Within ML-r2SCAN, Al2Pd3Co (P-3m1) is found to have an energy of the lowest non-ferromagnetic order relative to the ferromagnetic state of -18 meV per magnetic atom.

Within ML-r2SCAN+rVV10, ordered HfGe0.5Si0.5Te (P-4m2) is found to have an interband contribution to ε2 at 0.5 eV of 18.7.

Within ML-r2SCAN, Ga2ReNb (P4/nmm) is found to have an energy of the lowest non-ferromagnetic order relative to the ferromagnetic state of 0 meV per magnetic atom.

Within ML-r2SCAN, Zr3Co13Si7Sn3Ir (P-6m2) is found to have a DOS at the Fermi level of 0.406 per eV per atom.